Ba(CH3)(BH4)2 (Pnma, No. 62), (001) face, from the bulk band edges / ML-r2SCAN / valence band maximum below the vacuum level 7.3 eV
CdCu2FeSe2Te2 (Fmm2, No. 42), (100) face, from the bulk band edges / ML-r2SCAN+rVV10 / valence band maximum below the vacuum level 5.2 eV
CuO2Ra (Cmcm, No. 63), (010) face, from the bulk band edges / ML-HSE06 / valence band maximum below the vacuum level 3.6 eV
Ba2MgO2F2 (I4/mmm), (001) surface, from the bulk band edges / ML-HSE06 / valence band maximum below the vacuum level 3.6 eV
RbIO3 (R3m), (0001) surface, from the bulk band edges / ML-r2SCAN / valence band maximum below the vacuum level 4.9 eV
Cs2ZrAs2O6 (P-3m1), (0001) surface, from the bulk band edges / ML-HSE06 / valence band maximum below the vacuum level 4.3 eV
B2Ba2CaO6 (R-3m, No. 166), (10-11) face, from the bulk band edges / ML-HSE06 / valence band maximum below the vacuum level 4.7 eV
Au2F8Ge (P-1, No. 2), (1-11) face, from the bulk band edges / ML-r2SCAN+rVV10 / valence band maximum below the vacuum level 9.1 eV